Learned estimates of DFT results for materials that may not exist:

With ML-r2SCAN, we obtain for SrC2 (strontium carbide) (C2/c) a mean linear thermal expansion at 300 K of 14.7 ppm/K.
Calculations on HfMo3O18Pb3V3 (P21/c) with ML-r²SCAN+U yield a mean linear thermal expansion at 300 K of 7.2 ppm/K.
With ML-r2SCAN, we obtain for Zr3C (zirconium carbide) (Fddd) a mean linear thermal expansion at 300 K of 5.7 ppm/K.
With ML-r²SCAN, quasi-harmonic to first order, we obtain for AcB3Ge3O15Rh2 (C2/c) a mean linear thermal expansion at 300 K by r2SCAN of 4.2 10⁻⁶/K.
With ML-r2SCAN, we obtain for intermetallic Cd4In2AgPd2 (P1) a mean linear thermal expansion at 300 K of 19.4 ppm/K.
With ML-r²SCAN, quasi-harmonic to first order, we obtain for Ti5Sn2Sb (titanium tin antimonide) (Pbam) a mean linear thermal expansion at 300 K by r2SCAN of 10.1 10⁻⁶/K.
With ML-r²SCAN, quasi-harmonic to first order, we obtain for Ba3GaLa6Nb3O21 (P3m1) a mean linear thermal expansion at 300 K by r2SCAN of 10.9 10⁻⁶/K.
Calculations on Ca2SiO4 (Pnma) with ML-r2SCAN yield a mean linear thermal expansion at 300 K of 7.9 ppm/K.
With ML-r2SCAN, we obtain for BaZn5Cu7Mo9W12 (C2/m) a mean linear thermal expansion at 300 K of 7.9 ppm/K.
Calculations on ZrC (zirconium carbide) (Fm-3m) with ML-r²SCAN, quasi-harmonic to first order yield a mean linear thermal expansion at 300 K by r2SCAN of 5.7 10⁻⁶/K.
Calculations on intermetallic NbNiRh (Pnma) with ML-r²SCAN, quasi-harmonic to first order yield a mean linear thermal expansion at 300 K by r2SCAN of 8.6 10⁻⁶/K.
With ML-r²SCAN, quasi-harmonic to first order, we obtain for ScRh3C (Pm-3m) a mean linear thermal expansion at 300 K by r2SCAN of 8.5 10⁻⁶/K.
Calculations on intermetallic V10Pt5Rh (P-6m2) with ML-r2SCAN yield a mean linear thermal expansion at 300 K of 8.5 ppm/K.
With ML-r2SCAN, we obtain for Hf3TaC4 (Pm-3m) a mean linear thermal expansion at 300 K of 5.6 ppm/K.
Calculations on Ni4Nb2O9 (P-3c1) with ML-r²SCAN, quasi-harmonic to first order yield a mean linear thermal expansion at 300 K by r2SCAN of 7.6 10⁻⁶/K.
With ML-r²SCAN, quasi-harmonic to first order, we obtain for Ca2PbZrO6 (calcium lead zirconium oxide) (R-3) a mean linear thermal expansion at 300 K by r2SCAN of 8.0 10⁻⁶/K.
With ML-r²SCAN, quasi-harmonic to first order, we obtain for Mn6Sn5 (C2/c) a mean linear thermal expansion at 300 K by r2SCAN of 19.5 10⁻⁶/K.
With ML-r2SCAN, we obtain for La6Pt13Al4 (Im-3m) a mean linear thermal expansion at 300 K of 9.9 ppm/K.
Calculations on CoCu16Ge6Ir3Si2 (P1) with ML-r²SCAN, quasi-harmonic to first order yield a mean linear thermal expansion at 300 K by r2SCAN of 14.1 10⁻⁶/K.
With ML-r²SCAN, quasi-harmonic to first order, we obtain for La6Cu2Sn7 (C2/m) a mean linear thermal expansion at 300 K by r2SCAN of 12.7 10⁻⁶/K.
With ML-r²SCAN+U, we obtain for GeMnO2 (P21) a mean linear thermal expansion at 300 K of 12.5 ppm/K.
Calculations on Ir2Co5 (P63/mmc) with ML-r2SCAN yield a mean linear thermal expansion at 300 K of 10.1 ppm/K.
Calculations on SrRh2Se2 (I4/mmm) with ML-r2SCAN yield a mean linear thermal expansion at 300 K of 16.3 ppm/K.
Calculations on As3Cs2PSb2Si2 (I-4) with ML-r²SCAN+rVV10 yield a mean linear thermal expansion at 300 K of 17.0 ppm/K.